Approximate values: calculated results with some random noise added.

Property: valence band step from WSe$_{2}$ to In$_{2}$Se$_{3}$-oct; system: WSe2 on In2Se3-oct (remark: unreliable, as it has next to no gap; this method failed a lab check: barrier for holes); approximate r2SCAN+rVV10 with HSE06 band edges value: -1.5 eV.
Applied to a vacancy of O next to a vacancy of O in β-Ga2O3 (C2/m), approximate PBE0 gives the complex binding energy for V$_{O}^{0}$ + V$_{O}^{0}$ ⇌ (V$_{O}$–V$_{O}$)$^{0}$ (isolated defects minus complex) as about 0.3 eV.
For reference, the approximate r2SCAN (Ansatz, on a learned potential's structure, mesh ang: 32) energy of segregation per defect for the Σ3 twist (110) molybdenum grain boundary with an impurity N atom occupying interstice 2 is -1.07 eV.
In this work, the migration energy in the (0 0 1) plane for migration of the germanium interstitial in WSe$_{2}$ (tungsten diselenide) (P6$_{3}$/mmc, bulk 2H, neutral charge state, unpaired electrons: 2) (remark: r2SCAN's barrier changed by -0.14 eV from the smaller supercell to the larger, so it may not be converged in the cell's size; If the spin changes on the way, to 0 unpaired electrons, the barrier in r2SCAN could be as low as 0.63 eV; If the spin changes on the way, to 0 unpaired electrons, the barrier in HSE06 could be as low as 0.56 eV) at the approximate r²SCAN level is 0.82 eV.
The conduction band step from InSe to HfSeS for the HfSeS/InSe vdW heterojunction, according to approximate r2SCAN+rVV10 with HSE06 band edges, is -0.81 eV.
For an interfacial Sn impurity occupying the Al, Ga or In site in the In$_{0.5}$Al$_{0.5}$P-on-In$_{0.5}$Ga$_{0.5}$P(001) heterostructure (2D concentration of 0.78×10¹⁴ atoms per cm²), we find the approximate r²SCAN energy of segregation to the interface from within In$_{0.5}$Ga$_{0.5}$P to be 0.0 eV.
The approximate r2SCAN (Ansatz, on VASP's structure, cells: 2) change in electron Schottky barrier height for substitutional As on Si site 2 (1 Co and 4 Si neighbors) in layer 2 of the a-Co$_{0.50}$Si$_{0.50}$/Si interface (sample 1) is -0.33 eV.
In this work, the φ$_{Bn}$ for an Er$_{5}$Si$_{3}$/Ga$_{2}$AsP(001) Schottky contact (remark: this method failed its lab check; 4f levels left out) at the approximate r2SCAN with HSE06 band edges level is about 0.23 eV.
As for AlAs0.5625Sb0.4375/In0.625Ga0.375As on InP(001), the valence band step from In$_{0.625}$Ga$_{0.375}$As to AlAs$_{0.5625}$Sb$_{0.4375}$ with approximate HSE06 + SOC comes out at 0.02 eV.
At the approximate r²SCAN level, the energy of segregation per defect for the boron-decorated Σ5(310) grain boundary of tungsten (solute in interstice 1, 3-fold supercell) is about -4.77 eV.
Checked the approximate r²SCAN free energy of grain boundary segregation for Y in Au at 900 K and got about -0.51 eV.
If approximate HSE06 is used for a pair made of manganese substituting for gallium and carbon substituting for gallium in GaN (gallium nitride), the resulting (+2/+1) double donor level above the valence band is 0.89 eV.
Turning to migration of the germanium interstitial in SiC (silicon carbide) (F$\bar{4}$3m, 3C, 4+ charge state), the approximate HSE06 ΔE$_{m}$ for 3D migration amounts to 4.70 eV.
The approximate r2SCAN+rVV10 with HSE06 band edges value of the conduction band step from MoS$_{2}$ to MoSe$_{2}$ for the MoSe$_{2}$/MoS$_{2}$ vdW heterojunction is about 0.5 eV.
The value we adopt for the approximate r²SCAN energy difference ΔE (Al site in the bulk-like region of In$_{0.5}$Al$_{0.5}$P minus main interfacial site) of Ge in place of Al, Ga or In at the interface of In0.5Al0.5P on In0.5Ga0.5P(001) (1.55×10¹⁴ per cm²) is about 0.1 eV.
For the carbon-decorated Σ5(210) grain boundary of copper (solute in interstice 3, 2-fold supercell), we find the approximate r2SCAN (VASP, on a learned potential's structure, cutoff ev: 450, mesh ang: 45) energy of segregation per defect to be about -1.17 eV.
Here the ΔE$_{m}$ for 3D migration for vacancy-mediated platinum diffusion on the titanium sublattice in TiN (titanium nitride) is given by approximate r²SCAN as about 3.95 eV.
